Estimated by a model fitted to DFT

surrogate r2SCAN+rVV10 run on orthorhombic W2C(111)/hexagonal VP(10-10) interface finished: work of separation = 3.54 J/m²
surrogate r2SCAN+rVV10 run on orthorhombic Sb2S3(101)/cubic RbF(100) interface finished: work of separation = 0.27 J/m²
surrogate r2SCAN+rVV10 run on R-3c AlF3(0001) on P-3m1 CaMg2Sb2(0001) finished: work of separation = 1.2 J/m²
surrogate r2SCAN+rVV10 run on hexagonal Hf5Al3N(0001)/hexagonal Ti3SiC2(0001) interface finished: work of separation = 4.04 J/m²
surrogate r2SCAN+rVV10 run on orthorhombic Ca2Ge(011)/cubic Gd2Sn2O7(110) interface finished: work of separation = 1.54 J/m²
surrogate r2SCAN+rVV10 run on orthorhombic Ag3Sn(100)/rhombohedral Ga3PO7(11-20) interface (remark: this method failed a lab check: work of separation) finished: work of separation = 1.59 J/m²
surrogate r2SCAN+rVV10 run on hexagonal MnAs(10-10)/orthorhombic GeSe(001) interface (remark: this method failed a lab check: work of separation) finished: work of separation = 0.93 J/m²
surrogate r2SCAN+rVV10 run on cubic Co2FeAl(110)/hexagonal Er(10-10) interface finished: work of separation = 3.41 J/m²